Machine-learning estimates for known or invented materials (not calculations):

Ag2 Br7 Cl3 Mg2 Pd2 [P1̄, triclinic] by ML-r2SCAN and r2SCAN+rVV10 => electronic dielectric constant 4.38
MgMnSi2O6 [C2/c] by ML-PBEsol+U => electronic dielectric constant 3.04
Bi1 F1 Ni1 O2 [P4mm, tetragonal] by ML-r²SCAN => electronic dielectric constant 4.90
As1 Ni2 O7 Sb1 [P4₂/m, tetragonal] by ML-r2SCAN+U and HSE06 => electronic dielectric constant 4.16
Ca1 F6 Ge1 [R3̄, rhombohedral] by ML-r2SCAN and HSE06 => electronic dielectric constant 1.91
HgBe3Te4 [C2] by ML-r²SCAN => high-frequency dielectric constant ε_∞ (r2SCAN) 8.1
Na4 O8 Pt3 Ti1 [C2/m, monoclinic] by ML-r²SCAN => high-frequency dielectric constant ε_∞ (r2SCAN) 6.04
Ge1 Nd1 O3 [Pnma, orthorhombic] by ML-r2SCAN+U and HSE06 => electronic dielectric constant 4.52
Cl1 O4 S1 Tl1 Zn1 [P2₁/c, monoclinic] by ML-HSE06 => electronic dielectric constant 2.86
C₆H₇NO₂ [P1̄, triclinic] by ML-r²SCAN => high-frequency dielectric constant ε_∞ (r2SCAN) 2.87
Ge5 In2 S2 Se6 [P4̄m2, tetragonal] by ML-r2SCAN and r2SCAN+rVV10 => electronic dielectric constant 10.2
Bi2OSe2 [Cmc21] by ML-r2SCAN and r2SCAN+rVV10 => electronic dielectric constant 12.0
Co1 Cr1 In1 O4 [Imma, orthorhombic] by ML-HSE06 => electronic dielectric constant 4.36
AlSi3N5 [Pna21] by ML-HSE06 => electronic dielectric constant 3.92
Hf1 O20 Pd4 Si4 Ti3 [P1̄, triclinic] by ML-PBE0 => electronic dielectric constant 4.11
Mg12As3N5 [P1] by ML-r²SCAN => high-frequency dielectric constant ε_∞ (r2SCAN) 7.33